This document contains no calculations or measurements, only machine-learned estimates of what each named method would give. Some random noise has been added.

With exchange and correlation described by ML-r2SCAN, the work of adhesion (energy per area to part the interface into relaxed surfaces, leaving the impurity where the energy is lower) for Nb(110) on tetragonal zirconia-type HfO2(101) with B at 0.44 monolayer coverage between them (remark: not checked against measurements) is 1.22 J/m2.
ML-HSE06 predicts the binding energy (separated minus paired, all defects neutral) for the W interstitial and the Na_i defect in adjacent positions in the fluorite CaF2 lattice to be about -0.2 eV.
Within ML-HSE06, the neutral-state binding energy for one Br atom in place of a host O atom and an extra Ti atom between lattice sites side by side in monoclinic HfO2 comes to -0.6 eV.
Note on Pt(001) on Fe2P-type Pd2Si(11-21) with a sheet density of 1.9e14 C atoms per cm² trapped beneath the film (remark: this method has passed no lab check, and failed one on pairs that react): relaxed separation work (lower of the values for leaving the impurity on the film or on the substrate) with ML-r2SCAN+rVV10 is about 3.5 J/m².
ML-r2SCAN relaxed film-substrate work of separation for In(101)/CeO2(111) (fluorite structure) with 13.5 atoms/nm² of H between film and substrate (remark: not checked against measurements): 0.0 J/m².
Q: What is the ML-r2SCAN segregation energy (minimum dopant energy over interface sites minus its energy within the semiconductor) for Os on Si(110) with one Bi atom in place of a host Si atom at the interface (remark: an idealized interface)? A: -0.75 eV.
For substitutional Be at the interface that Si(001) forms with Nb2Se (remark: an idealized interface), the best-site segregation energy at the ML-r2SCAN level of theory is -2.04 eV.
Going by ML-HSE06, the interstitial detachment energy (cost of moving the added interstitial far from the cluster, all species neutral) for the vanadium interstitial held at a vacant site bordered by three B in substitutional positions in silicon should be 4.0 eV.
ML-r2SCAN+rVV10 puts the relaxed work of separation for the W(110)/Co-ended FeSi-type CoSi(111) boundary decorated with an amount of F equivalent to 0.86 ML (remark: this method has passed no lab check, and failed one on pairs that react) at 0.22 J/m².
Going by ML-r2SCAN, the best-site segregation energy for one H atom in an interstitial position placed at the Cr3Ge-on-Ge(111) interface (remark: an idealized interface) should be -1.7 eV.
This section concerns the interface between Ir(111) and Ti-ended 211 MAX-type Ti2AlN(0001) containing 3.7e14 atoms/cm² of B (remark: this method has passed no lab check, and failed one on pairs that react), whose relaxed work of separation (cost per unit area of detaching the film, with the impurity on the more favourable face) in ML-r2SCAN+rVV10 is about 6.2 J/m2.
The short answer is that the ML-HSE06 defect-defect binding energy for vanadium at an interstitial site immediately neighbouring a vacant O site in orthorhombic Si2N2O (remark: all defects neutral) is 2.7 eV.
Within ML-HSE06, the binding energy (cost of moving the two defects far apart, all species neutral) for C at a site normally held by Se with the Mo_Zn substitutional defect as its nearest neighbour in ZnSe comes to 4.2 eV.
For a system consisting of the 1NN complex of Te occupying one S site with Bi on the S sublattice in monolayer MoS2, the ML-HSE06 binding energy (drop in energy from two distant neutral defects to one neutral pair) is 0.3 eV.
Q: What is the ML-HSE06 pair stabilization energy (energy saved by combining two neutral defects into a neutral complex) for a single H interstitial as a nearest neighbour of Sb at a site normally held by O in SnO2 (P42/mnm)? A: 0.5 eV.
